Values estimated by a neural network for known or invented materials (not simulated directly).

## tetragonal Sr5B4TeO14 (P4/mnc)
ML-r2SCAN shifted to the HSE06 gap results
refractive index at 589 nm (along c): 1.76

## trigonal SbCuTe2 (P-3m1)
ML-r2SCAN+rVV10 shifted to the HSE06 gap results
refractive index at 589 nm (along c): 5.57

## Na2PuPaCl6 (P4/nnc)
ML-r2SCAN+U shifted to the HSE06 gap results
refractive index at 589 nm (along c): 1.72

## LiMg2IO6 (R-3)
ML-r2SCAN shifted to the HSE06 gap results
refractive index at 589 nm (along c): 1.77

## orthorhombic Na2CdS2 (Ibam)
ML-r2SCAN shifted to the HSE06 gap results
refractive index at 589 nm (along c): 2.19

## Sr2RhVO6 (I4/m)
ML-r2SCAN+U shifted to the HSE06 gap results
refractive index at 589 nm (along c): 3.89

## trigonal Pb6SiO8 (P31c)
ML-r2SCAN shifted to the HSE06 gap results
refractive index at 589 nm (along c): 2.32

## orthorhombic CsTl2HgF5 (Cmcm)
ML-r2SCAN shifted to the HSE06 gap results
refractive index at 589 nm (along c): 1.84

## orthorhombic BiGaO3 (I222)
ML-r2SCAN shifted to the HSE06 gap results
refractive index at 589 nm (along c): 2.26

## trigonal BiGaWO6 (P-31c)
ML-r2SCAN shifted to the HSE06 gap results
refractive index at 589 nm (along c): 2.48

## orthorhombic K6OSe2 (Cmce)
ML-r2SCAN shifted to the HSE06 gap results
refractive index at 589 nm (along c): 1.93

## LiCuMgF6 (P42nm)
ML-r2SCAN shifted to the HSE06 gap results
refractive index at 589 nm (along c): 1.66